Estimates for ideal, clean interfaces

Q: What does ML-estimated r2SCAN+rVV10 give for Pm-3m ZrRh3(100)/I-42d ZnSnP2(110) (remark: this method failed a lab check: work of separation)?
A: The ideal work of separation is 3.7 J/m².

Task: estimate the ML-estimated r2SCAN+rVV10 result for I4/mmm MoSi2(001) on F-43m ZnS(100) (remark: this method failed a lab check: work of separation).
Answer: ideal work of separation 1 J/m²

Q: What does ML-estimated r2SCAN+rVV10 give for Fd-3m ScNi2(100)/I-42d ZnSiAs2(100) (remark: this method failed a lab check: work of separation)?
A: The ideal work of separation is 2.6 J/m².

Q: What does ML-estimated r2SCAN+rVV10 give for P-42_1c Pd4Se(100)/P6_3/mmc Os(10-11)?
A: The ideal work of separation is 4.6 J/m².

Task: estimate the ML-estimated r2SCAN+rVV10 result for Pnma Nb2C(100)/Fd-3m HfMo2(110).
Answer: ideal work of separation 4.7 J/m²

Task: estimate the ML-estimated r2SCAN+rVV10 result for I4/mmm OsAl2(101)/Fm-3m CrN(100).
Answer: ideal work of separation 2.5 J/m²

Q: What does ML-estimated r2SCAN+rVV10 give for Pm-3m PaIr3(100)/Fm-3m LuS(100)?
A: The ideal work of separation is 3.2 J/m².

Q: What does ML-estimated r2SCAN+rVV10 give for R-3m PdCoO2(01-12)/Cmcm BaPd(111)?
A: The ideal work of separation is 1.9 J/m².

Q: What does ML-estimated r2SCAN+rVV10 give for KBr(001) (rock salt structure) covered by AgMg(110) (remark: this method failed a lab check: a work of adhesion's change between two substrates)?
A: The ideal work of separation is 0.3 J/m².

Task: estimate the ML-estimated r2SCAN+rVV10 result for I4/mmm TaNi2(110) on Fd-3m LiGa(111).
Answer: ideal work of separation 2.5 J/m²

Task: estimate the ML-estimated r2SCAN+rVV10 result for P63/mmc Ti2InN(0001) on Pm-3m ScPt3(111).
Answer: ideal work of separation 5 J/m²

Q: What does ML-estimated r2SCAN+rVV10 give for Pm-3m HoTl(110)/I-42d ZnGeP2(100) (remark: this method failed a lab check: work of separation)?
A: The ideal work of separation is 2.1 J/m².

Task: estimate the ML-estimated r2SCAN+rVV10 result for Pnma Ru2Si(100)/I4/mcm W2B(101).
Answer: ideal work of separation 6.1 J/m²

Task: estimate the ML-estimated r2SCAN+rVV10 result for I4/mmm In(001) on Fd-3m MgCu2(110).
Answer: ideal work of separation 2.2 J/m²

Task: estimate the ML-estimated r2SCAN+rVV10 result for Fm-3m PbSe(100)/Pnma ThSe2(100).
Answer: ideal work of separation 0.3 J/m²

Q: What does ML-estimated r2SCAN+rVV10 give for Pm-3m ScPt3(100) on R-3m CaGa2As2(10-14) (remark: this method failed a lab check: work of separation)?
A: The ideal work of separation is 2.1 J/m².